Calculated results with some random noise added

{"formula": "cubic BN", "case": "Zr on B moving with a neighbouring V_B [-2]", "xc": "approximate r2SCAN", "diffusion barrier (in all three dimensions) [eV]": 5.33}
{"formula": "monoclinic HfO2", "sg": "P21/c", "case": "single Ca atom replacing Hf next to a single Y atom replacing Hf", "xc": "approximate HSE06", "remark": "the host may rearrange around Ca_Hf–Y_Hf(-1)", "-1/-3 ionization level above the VBM [eV]": 1.35}
{"formula": "4H-SiC", "case": "Cl occupying one C site paired with one P atom in place of a host C atom at nearest-neighbour distance", "xc": "approximate HSE06", "complex binding energy, Cl_C(+2) + P_C(+1) → Cl_C–P_C(+3) [eV]": -1.14}
{"formula": "monoclinic ZrO2", "sg": "P21/c", "case": "Hf on Zr's site next to La on Zr's site", "xc": "approximate HSE06", "remark": "the host may rearrange around Hf_Zr–La_Zr(+1)", "transition level for +1/0 relative to the VBM [eV]": 0.29}